Surrogate-model predictions

I41/amd Sn(100) on I-42m Cu2ZnGeSe4(001) | ML-r2SCAN+rVV10 (remark: this method failed a lab check: work of separation) | ideal work of separation (W_sep): 0.7 J/m²
hexagonal Ta4AlC3(0001)/hexagonal Na3Sb(0001) interface | ML-r2SCAN+rVV10 (remark: this method failed a lab check: work of separation) | ideal work of separation (W_sep): 1.3 J/m²
hexagonal Ti(10-11)/CaCu5-type ThIr5(0001) interface | ML-r2SCAN+rVV10 | ideal work of separation (W_sep): 6.8 J/m²
Cr(110) bonded to orthorhombic perovskite-type LaScO3(010) | ML-r2SCAN+rVV10 (remark: this method failed a lab check: a work of adhesion's change between two substrates) | separation work: 1.7 J/m²
tetragonal BaTe2(101)/cubic BaTe(100) interface | ML-r2SCAN+rVV10 | ideal work of separation (W_sep): 0.5 J/m²
Sr(111) bonded to Fe2P-type Pd2Si(10−11) | ML-r2SCAN+rVV10 (remark: this method has passed no lab check, and failed one on pairs that react) | separation work: 2.3 J/m²
trigonal BeF2(10-10)/orthorhombic AlGaN2(010) [wurtzite (10-10)] interface | ML-r2SCAN+rVV10 | ideal work of separation (W_sep): 1.8 J/m²
Cu3Au(111) on MgO(110) (rock salt structure) | ML-r2SCAN+rVV10 (remark: this method failed a lab check: a work of adhesion's change between two substrates) | separation work: 1.5 J/m²
orthorhombic SrNbO3(100)/tetragonal LaCuOS(102) interface | ML-r2SCAN+rVV10 (remark: this method failed a lab check: work of separation) | ideal work of separation (W_sep): 1.5 J/m²
I41/amd CaCrO4(101) on I4/mmm Ba2ZrO4(001) | ML-r2SCAN+rVV10 | ideal work of separation (W_sep): 0.7 J/m²
cubic ScPd3(111)/fcc Rh(111) interface | ML-r2SCAN+rVV10 | ideal work of separation (W_sep): 4 J/m²
Pm-3m ScPt(110) on I-4 Ni3P(101) | ML-r2SCAN+rVV10 | ideal work of separation (W_sep): 3.1 J/m²